Machine-learning estimates, not calculations

Task: estimate the surrogate DFT-HSE06 result for K on Ge's site next to Mg on Ge's site in rutile GeO2 (P42/mnm) (remark: shallow levels aren't counted).
Answer: trap level E$_{t}$ − E$_{v}$ (-2/-3) 1.95 eV

Q: What does surrogate DFT-HSE06 give for interstitial nitrogen adjacent to a vanadium interstitial in wurtzite AlN (remark: shallow levels aren't counted)?
A: The trap level E$_{t}$ − E$_{v}$ (+2/+1) is 2.34 eV.